Estimated by a model fitted to DFT

| crystal | space group | system | functional | remark | result |
|---|---|---|---|---|---|
| HfZrO4 | Pc | Ga on Zr's site next to Zn on Hf's site, an ordered alloy | ML-HSE | - | binding energy for Ga$_\text{Zr}^{-}$ + Zn$_\text{Hf}^{2-}$ -> (Ga$_\text{Zr}$–Zn$_\text{Hf}$)$^{3-}$ (positive if bound) -0.05 eV |
| wurtzite GaN | - | defect pair of a chromium interstitial and substitutional carbon on the gallium site (Cr$_\text{i}$–C$_\text{Ga}$) | ML-estimated HSE | shallow levels aren't counted | triple donor level (3+/2+) above E$_{v}$ 1.26 eV |
| 2H-WSe2 | P63/mmc | Br on Se's site next to interstitial Ni | ML-estimated HSE | - | binding energy for neutral defects (positive if bound) -0.06 eV |
| C | Fd-3m | O on C's site next to interstitial C | ML-HSE | shallow levels aren't counted | double donor level (2+/+) above E$_{v}$ 0.31 eV |
| BAs | F$\bar{4}$3m, no. 216 | Ru$_\text{i}$ migration, zinc-blende, q = 0 | ML-HSE | - | migration barrier 1.75 eV |
| wurtzite ZnO | - | defect pair of substitutional titanium on the zinc site and substitutional silicon on the zinc site (TiZn–SiZn) | ML-estimated HSE | - | binding energy for Si$_\text{Zn}^{2+}$ + Ti$_\text{Zn}^{+}$ -> (Si$_\text{Zn}$–Ti$_\text{Zn}$)$^{3+}$ (positive if bound) -0.94 eV |
| ZnGaInO$_{4}$ | P2/m, no. 10 | defect pair of substitutional titanium on the gallium site and substitutional silicon on the oxygen site (TiGa–SiO), an ordered alloy | surrogate HSE | shallow levels aren't counted | transition level (+/−) above E$_{v}$ 2.13 eV |
| SiC | F-43m | Mo migration by the vacancy mechanism, 3C, on C's site, paired with a vacancy of C, charge -2 | surrogate r²SCAN | - | migration barrier 4.52 eV |
| hexagonal La2O3 | P-3m1 | Cl on O's site next to interstitial N | estimated HSE | shallow levels aren't counted | transition level (4+/3+) above E$_{v}$ 1.32 eV |
| wurtzite AlN | P63mc | Mg on Al's site next to interstitial Cr | estimated HSE | - | binding energy for Mg$_\text{Al}^{-}$ + Cr$_\text{i}^{2+}$ -> (Mg$_\text{Al}$–Cr$_\text{i}$)$^{+}$ (positive if bound) 1.56 eV |
| monoclinic ZrO2 | P21/c | Mg on Zr's site next to a vacancy of Zr | ML-HSE | - | binding energy for Mg$_\text{Zr}^{0}$ + V$_\text{Zr}^{0}$ -> (Mg$_\text{Zr}$–V$_\text{Zr}$)$^{0}$ (positive if bound) 1.14 eV |
| Pt | Fm$\bar{3}$m, no. 225 | arsenic–vacancy pair moving on the platinum sublattice, fcc | surrogate r²SCAN | - | migration barrier 0.78 eV |
| monoclinic HfO2 | P21/c | W on Hf's site next to interstitial Na | ML-estimated HSE | - | binding energy for W$_\text{Hf}^{2+}$ + Na$_\text{i}^{+}$ -> (W$_\text{Hf}$–Na$_\text{i}$)$^{3+}$ (positive if bound) -0.21 eV |
| Cu$_{2}$O | Pn$\bar{3}$m, no. 224 | defect pair of a chlorine interstitial and substitutional iron on the copper site (Cl$_\text{i}$–Fe$_\text{Cu}$) | ML-estimated HSE | shallow levels aren't counted | acceptor level (0/−) above E$_{v}$ 1.8 eV |
| β-Si$_{3}$N$_{4}$ | P6$_{3}$/m, no. 176 | defect pair of substitutional antimony on the silicon site and substitutional lithium on the silicon site (SbSi–LiSi) | ML-predicted HSE | - | binding energy for E$_{F}$ = E$_{v}$ + E$_{g}$/2 (positive if bound) 2 eV |
| rutile TiO$_{2}$ | - | defect pair of substitutional scandium on the titanium site and substitutional germanium on the titanium site (ScTi–GeTi) | ML-predicted HSE | - | binding energy for Ge$_\text{Ti}^{0}$ + Sc$_\text{Ti}^{+}$ -> (Ge$_\text{Ti}$–Sc$_\text{Ti}$)$^{+}$ (positive if bound) 0.08 eV |
| zinc-blende ZnSe | F-43m | K on Zn's site next to interstitial Mn | ML-HSE | shallow levels aren't counted | double donor level (2+/+) above E$_{v}$ 0.48 eV |
| zircon-type HfSiO$_{4}$ | - | defect pair of a hydrogen interstitial and substitutional molybdenum on the hafnium site (H$_\text{i}$–Mo$_\text{Hf}$) | estimated HSE | - | binding energy for Mo$_\text{Hf}^{-}$ + H$_\text{i}^{-}$ -> (Mo$_\text{Hf}$–H$_\text{i}$)$^{2-}$ (positive if bound) 0.24 eV |
| tungstenite (WS$_{2}$) | P6$_{3}$/mmc, no. 194 | defect pair of antisite tungsten on the sulfur sublattice and substitutional copper on the tungsten site (WS–CuW) | ML-estimated HSE | shallow levels aren't counted | triple acceptor level (2−/3−) above E$_{v}$ 1.44 eV |
| quartz (SiO$_{2}$) | P3$_{2}$21, no. 154 | defect pair of a native silicon interstitial and substitutional fluorine on the oxygen site (Si$_\text{i}$–F$_\text{O}$) | ML-HSE | - | binding energy for p-type limit, E$_{F}$ = E$_{v}$ (positive if bound) -1.66 eV |
| zinc-blende SiGe | F-43m | N on Si's site next to Sc on Si's site, an ordered alloy | ML-estimated HSE | - | binding energy for N$_\text{Si}^{0}$ + Sc$_\text{Si}^{-}$ -> (N$_\text{Si}$–Sc$_\text{Si}$)$^{-}$ (positive if bound) 0.42 eV |
| YOF | R$\bar{3}$m, no. 166 | Ti$_\text{i}$ migration, rhombohedral, q = +2 | ML-estimated HSE | - | migration barrier 1.74 eV |
| bixbyite In$_{2}$O$_{3}$ | - | defect pair of substitutional zinc on the indium site and substitutional yttrium on the indium site (ZnIn–YIn) | estimated HSE | - | binding energy for Fermi level at the host's own trapped hole's level (positive if bound) 0.15 eV |
| zinc-blende ZnS | F-43m | P on Zn's site next to interstitial Fe | ML-HSE | - | binding energy for P$_\text{Zn}^{+}$ + Fe$_\text{i}^{2+}$ -> (P$_\text{Zn}$–Fe$_\text{i}$)$^{3+}$ (positive if bound) -0.71 eV |
| diamond-cubic Ge | Fd$\bar{3}$m, no. 227 | defect pair of a lithium interstitial and arsenic on a lattice site (Li$_\text{i}$–As$_\text{Ge}$) | ML-predicted HSE | - | binding energy for E$_{F}$ = E$_{v}$ + E$_{g}$/2 (positive if bound) -0.33 eV |
| diamond cubic Si | Fd-3m | interstitial Cu next to interstitial Cu | ML-estimated HSE | shallow levels aren't counted | double donor level (2+/+) above E$_{v}$ 0.55 eV |
| MgO | Fm$\bar{3}$m, no. 225 | defect pair of a fluorine interstitial and substitutional arsenic on the oxygen site (F$_\text{i}$–As$_\text{O}$) | estimated HSE | shallow levels aren't counted | donor level (+/0) above E$_{v}$ 2.03 eV |
| 2H-MoS2 | P63/mmc | Ti on Mo's site next to interstitial F | surrogate HSE | - | binding energy for Ti$_\text{Mo}^{-}$ + F$_\text{i}^{-}$ -> (Ti$_\text{Mo}$–F$_\text{i}$)$^{2-}$ (positive if bound) -0.13 eV |
| sinoite (Si$_{2}$N$_{2}$O) | - | defect pair of a potassium interstitial and substitutional tellurium on the oxygen site (K$_\text{i}$–Te$_\text{O}$) | ML-predicted HSE | shallow levels aren't counted | transition level (+/−) above E$_{v}$ 4.92 eV |
| θ-Al$_{2}$O$_{3}$ | C2/m, no. 12 | defect pair of a nitrogen interstitial and substitutional zinc on the aluminum site (N$_\text{i}$–Zn$_\text{Al}$) | ML-estimated HSE | shallow levels aren't counted | double donor level (2+/+) above E$_{v}$ 0.32 eV |
| 3C-GaP | - | defect pair of a copper interstitial and substitutional silicon on the phosphorus site (Cu$_\text{i}$–Si$_\text{P}$) | estimated HSE | - | binding energy for p-type limit, E$_{F}$ = E$_{v}$ (positive if bound) 0.66 eV |